Properties predicted by machine learning for real and hypothetical materials

monoclinic Sc₄Zn₂Mo₅ [No. 10] by ML-DFT (r2SCAN) → heat of formation -0.03 eV/atom
tetragonal NaLuCrO₅ [No. 91] by ML-DFT (r2SCAN) → heat of formation -2.53 eV/atom